ML estimates for materials that may not exist (not simulated directly)

AlIn2O6Y [#14] | ML-DFT-r2SCAN | optical dielectric constant 4.15
Sr4SiTeSe [Pnma] | ML-DFT-HSE06 | optical dielectric constant 7.70
Ag4HfTe4 [#121] | ML-r²SCAN and r²SCAN+rVV10 | optical dielectric constant 7.89
CaY2ZrTe6 [C2/m] | ML-DFT-r2SCAN | optical dielectric constant calculated with r2SCAN 8.4
BaAu2S4 [I41/a] | ML-DFT-r2SCAN | optical dielectric constant 8.4
F6Li3Sn [#148] | ML-DFT-r2SCAN | optical dielectric constant calculated with r2SCAN 2.28
Sr3Hf2CO9 [P-1] | ML-DFT-r2SCAN | optical dielectric constant 3.70
La2O6PtSr [#148] | ML-DFT-HSE06 | optical dielectric constant 4.49